Estimates for ideal, clean interfaces

1. HfMo2(100)/ScNbO4(110) junction: ML-r2SCAN+rVV10 (remark: this method failed a lab check: work of separation) work per unit area to separate the interface into two free surfaces 2.38 J/m²
2. Pt(111) on WO3(−101) (monoclinic tungsten trioxide structure): ML-r2SCAN+rVV10 (remark: this method failed a lab check: a work of adhesion's change between two substrates) reversible work per unit area to separate the interface into two free surfaces 0.53 J/m²
3. Ti2GaN(10-11)/YSb(100) junction: ML-r2SCAN+rVV10 work per unit area to separate the interface into two free surfaces 1.4 J/m²
4. SrO(100)/RbAlF4(111) junction: ML-r2SCAN+rVV10 work per unit area to separate the interface into two free surfaces 0.63 J/m²
5. P4/mmm SrNb4O6(001) on P63/mmc Ru(10-11): ML-r2SCAN+rVV10 work per unit area to separate the interface into two free surfaces 2.12 J/m²
6. rhombohedral Al2O3(01-12)/BaAgSb(10-10) junction: ML-r2SCAN+rVV10 work per unit area to separate the interface into two free surfaces 0.54 J/m²
7. TaO2(100)/HfO2(001) (Pbca) junction: ML-r2SCAN+rVV10 (remark: this method failed a lab check: work of separation) work per unit area to separate the interface into two free surfaces 2.06 J/m²
8. Cu3Au(111) on a Zr-terminated SrZrO3(101) substrate: ML-r2SCAN+rVV10 (remark: this method failed a lab check: a work of adhesion's change between two substrates) reversible work per unit area to separate the interface into two free surfaces 1.05 J/m²
9. P63/mmc InSe(0001) on Pnma BaCO3(100): ML-r2SCAN+rVV10 work per unit area to separate the interface into two free surfaces 0.24 J/m²
10. Fm-3m CsF(100) on Cmc21 BaZnF4(010): ML-r2SCAN+rVV10 work per unit area to separate the interface into two free surfaces 0.46 J/m²
11. MoSi2(110)/Ta(100) junction: ML-r2SCAN+rVV10 work per unit area to separate the interface into two free surfaces 4.35 J/m²
12. Ag3AsS4(010)/TlSbTe2(0001) junction: ML-r2SCAN+rVV10 work per unit area to separate the interface into two free surfaces 0.32 J/m²
13. CoSn2(110)/TaAs2(20-1) junction: ML-r2SCAN+rVV10 work per unit area to separate the interface into two free surfaces 1.5 J/m²
14. Pm-3m LaMg(100) on R-3m Th3N4(0001): ML-r2SCAN+rVV10 (remark: this method failed a lab check: work of separation) work per unit area to separate the interface into two free surfaces 1.6 J/m²
15. YCu5(10-10)/AuZn(110) junction: ML-r2SCAN+rVV10 work per unit area to separate the interface into two free surfaces 2.78 J/m²
16. Fm-3m ScAs(100) on I-42d CuInS2(101): ML-r2SCAN+rVV10 (remark: this method failed a lab check: work of separation) work per unit area to separate the interface into two free surfaces 0.64 J/m²
17. TiSb2(112)/SiC2N4(111) junction: ML-r2SCAN+rVV10 (remark: this method failed a lab check: work of separation) work per unit area to separate the interface into two free surfaces 1.15 J/m²
18. Sr2Ge(100)/ZnO(10-10) junction: ML-r2SCAN+rVV10 work per unit area to separate the interface into two free surfaces 1.62 J/m²
19. Ba2ZnBi2(010)/Ca2PI(0001) junction: ML-r2SCAN+rVV10 work per unit area to separate the interface into two free surfaces 0.27 J/m²
20. Zr(0001)/InP(111)A junction: ML-r2SCAN+rVV10 (remark: this method failed a lab check: work of separation) work per unit area to separate the interface into two free surfaces 2.98 J/m²
21. Ir(001) on a PdSi(111) substrate: ML-r2SCAN+rVV10 (remark: this method has passed no lab check, and failed one on pairs that react) reversible work per unit area to separate the interface into two free surfaces 4.66 J/m²
22. HoHg(110)/La2O2Te(103) junction: ML-r2SCAN+rVV10 (remark: this method failed a lab check: work of separation) work per unit area to separate the interface into two free surfaces 1.3 J/m²
23. TiSi2(111) (Fddd)/PtGe2(010) junction: ML-r2SCAN+rVV10 work per unit area to separate the interface into two free surfaces 1.97 J/m²
24. LuIr2(111)/CuSe2(101) junction: ML-r2SCAN+rVV10 work per unit area to separate the interface into two free surfaces 3.36 J/m²